Surrogate-model predictions

## 2H-WSe₂, complex of a vanadium interstitial and a C substitutional on W
surrogate hybrid DFT (HSE06) results
association energy (C_W⁻² + vanadiumᵢ⁺¹ → (C_W-vanadiumᵢ)⁻¹, positive means attraction): 1.85 eV

## polar orthorhombic HfO2 [Pca21], La on Hf's site next to interstitial Hf
ML-predicted HSE06 results
binding energy of the -4 complex: 0.12 eV

## wurtzite ZnO, tellurium at an oxygen site beside magnesium in place of one zinc atom
estimated HSE06 results
energy gain upon Mg_Zn(0) + Te_O(+2) → Mg_Zn–Te_O(+2): 0.08 eV

## monoclinic ZrO2, nearest-neighbor pair of a chromium atom at an interstitial site and tin in place of one zirconium atom
ML-HSE06 results
defect-pair binding energy for Sn_Zr(-1) + Cr_i(0) → Sn_Zr–Cr_i(-1): 0.84 eV

## alpha-quartz SiO2 [P3221], Hf atom occupying a Si site paired with Si substituting for O
estimated HSE06 results
remark: shallow levels aren't counted
+1/0 level, VBM-referenced: 3.52 eV

## diamond cubic Si [Fd-3m], Sb on Si's site next to interstitial vanadium (V, which isn't a vacancy)
estimated HSE results
binding energy (positive if they attract) (Fermi level at the valence band's top): -0.63 eV

## ZnGaInO₄ [P2/m], substitutional Sc on the Zn site neighboring a vanadium interstitial defect, chemically ordered alloy
surrogate DFT-HSE06 results
binding energy (Sc(Zn)⁺ + vanadiumᵢ³⁺ ⇌ (Sc(Zn)–vanadiumᵢ)⁴⁺, > 0 is attractive): -1.01 eV

## alpha-quartz GeO2 [P3121], complex of a C_O substitution and a vacant O site
ML-estimated HSE06 results
fixed-charge binding energy for C_O(0) + v_O(0) → C_O–v_O(0): 1.05 eV

## 3C-SiC, complex of substitutional Cl on the C site and the Cl-on-Si substitution at nearest-neighbour separation
ML-HSE06 results
binding energy (positive if they attract) (Cl_C(+2) + Cl_Si(+1) → Cl_C–Cl_Si(+3)): 1.4 eV

## zinc-blende GaAs [F-43m], interstitial N atom directly beside an interstitial H atom
surrogate HSE06 results
neutral binding energy: 2.58 eV

## zinc-blende CdTe [F-43m], vacant Cd site beside Ag on the Cd site
surrogate HSE06 results
remark: shallow levels aren't counted
ε(0/-1) − E_V: 0.31 eV

## θ-Al2O3, Hf_Al substitutional defect and one N atom in an interstitial position on neighbouring sites
surrogate HSE06 results
charge-conserving binding energy for Hf_Al(+1) + N_i(0) → Hf_Al–N_i(+1): 0.31 eV

## β-Ga2O3, nearest-neighbor pair of a Cu interstitial and a Cl_O substitution
surrogate HSE06 results
remark: shallow levels aren't counted
+2/0 level relative to the VBM: 3.68 eV

## zinc-blende BAs, Si substituting for As in the first coordination shell of Al on the B sublattice
ML-HSE06 results
charge-conserving binding energy for Al_B(0) + Si_As(-1) → Al_B–Si_As(-1): -0.18 eV

## wurtzite BeO, Sr on Be's site next to a vacancy of Be
estimated HSE06 results
binding energy (positive if they attract) (Sr_Be(0) + v_Be(0) → Sr_Be–v_Be(0)): 2.34 eV

## tetragonal SrTiO3, Ni at an interstitial site directly beside S occupying one O site
ML-HSE06 results
remark: shallow levels aren't counted
ε(+8/+6) − E_V: 0.94 eV